Crystal  Symmetry  Functional  Result
GeV4S8  I-4m2  ML-r²SCAN  longitudinal acoustic velocity 5.91 km s⁻¹
IrPd7  Fm-3m, No. 225  ML-r²SCAN  absorption cross section per unit volume of a small sphere in water from 400 to 700 nm 12.8 μm²/μm³
CaZrPt  Fmmm, No. 69  ML-r²SCAN  interband contribution to ε2 at 5 eV 8.6
hexagonal SrIn2P2 (0001)/tetragonal CdZnTe2 (100) [zincblende (110)] heterointerface, coincidence cell 2  -  ML-r2SCAN+rVV10 with HSE06 band edges  electron barrier from CdZnTe2 into SrIn2P2 0.20 eV
Hf8RhAu2  C2/m, No. 12  ML-r²SCAN  ratio of bulk modulus to shear modulus 2.34
Y3Cu7Al2  R-3m, No. 166  ML-r²SCAN  ratio of bulk modulus to shear modulus 2.32
Hf2YIr4Ge4  Immm, No. 71  ML-r²SCAN  density ρ 13.3 g cm⁻³
Y2Au4In3Sr  P-4m2, No. 115  ML-r²SCAN  reflectivity (650 nm) 61.4 %